Q: What does ML-r2SCAN+rVV10 give for In0.41Ge0.39Ga0.13Zr0.07O1.73 glass (remark: a learned potential made the glass)?
A: The Young's modulus is 96 GPa.

Q: What does ML-r2SCAN+rVV10 give for scandium tin magnesium hafnium oxide glass (Sn/(Sc+Sn+Mg+Hf) = 0.28, Mg/(Sc+Sn+Mg+Hf) = 0.27, Hf/(Sc+Sn+Mg+Hf) = 0.12) (remark: a learned potential made the glass)?
A: The Young's modulus is 134 GPa.

Q: What does ML-r2SCAN+rVV10 give for Sb0.46Te0.45Ge0.09 glass (remark: a learned potential made the glass)?
A: The Young's modulus is 23.8 GPa.

Q: What does ML-r2SCAN+rVV10 give for Te0.46Ge0.25Se0.2As0.09 glass (remark: a learned potential made the glass)?
A: The Young's modulus is 19.3 GPa.

Task: estimate the ML-r2SCAN+rVV10 result for Al0.86Sr0.14Ox glass (remark: a learned potential made the glass).
Answer: Young's modulus 124 GPa

Task: estimate the ML-r2SCAN+rVV10 result for amorphous Sn50In32W11Si7 oxide (remark: a learned potential made the glass).
Answer: Young's modulus 106 GPa

Q: What does ML-r2SCAN+rVV10 give for gallium indium zinc oxide glass (In/(Ga+In+Zn) = 0.17, Zn/(Ga+In+Zn) = 0.09) (remark: a learned potential made the glass)?
A: The Young's modulus is 113 GPa.

Task: estimate the ML-r2SCAN+rVV10 result for Si0.68Zr0.27Ca0.05O1.95 glass (remark: a learned potential made the glass).
Answer: Young's modulus 72 GPa

Q: What does ML-r2SCAN meta-GGA give for Ni0.52Ti0.36N0.12 glass (remark: a learned potential made the glass; the modulus is about 15% above a fully relaxed glass's)?
A: The Young's modulus is 136 GPa.

Q: What does ML-r2SCAN+rVV10 give for silicon-carbon glass (33 at.% Si and 67 at.% C, 2.033 g/cm3) (remark: a learned potential made the glass)?
A: The Young's modulus is 143 GPa.

Q: What does ML-r2SCAN+rVV10 give for amorphous Al58Si42 oxynitride with 42% N (remark: a learned potential made the glass)?
A: The Young's modulus is 177 GPa.

Q: What does ML-r2SCAN meta-GGA give for amorphous Ni43Fe38B12Ga7 (remark: a learned potential made the glass; the modulus is about 15% above a fully relaxed glass's)?
A: The Young's modulus is 134 GPa.

Task: estimate the ML-r2SCAN+rVV10 result for tin germanium tungsten aluminum oxide glass (Ge/(Sn+Ge+W+Al) = 0.27, W/(Sn+Ge+W+Al) = 0.14, Al/(Sn+Ge+W+Al) = 0.04) (remark: a learned potential made the glass).
Answer: Young's modulus 90 GPa

Q: What does ML-r2SCAN+rVV10 give for amorphous Cr56Ti44 oxynitride with 17% N (remark: a learned potential made the glass)?
A: The Young's modulus is 118 GPa.

Q: What does ML-r2SCAN+rVV10 give for Si0.76Y0.24Ox glass (remark: a learned potential made the glass)?
A: The Young's modulus is 74 GPa.

Task: estimate the ML-r2SCAN+rVV10 result for tin indium oxide glass (In/(Sn+In) = 0.34) (remark: a learned potential made the glass).
Answer: Young's modulus 122 GPa